Machine-learning estimates, not calculations

ML-predicted r2SCAN+rVV10 run on film of Ti₃B₄(001) on ZrPtGe(001) finished: W_sep = 3.54 J/m²
ML-predicted r2SCAN+rVV10 run on film of ZrB₂(10-11) on MgTa₂O₆(100) (remark: this method failed a lab check: work of separation) finished: W_sep = 1.62 J/m²
ML-predicted r2SCAN+rVV10 run on film of ZrRu(110) on Hf₅Ge₃(10-10) finished: W_sep = 4.35 J/m²
ML-predicted r2SCAN+rVV10 run on Im-3m V(110) on P63/mmc C(0001) finished: W_sep = 1.9 J/m²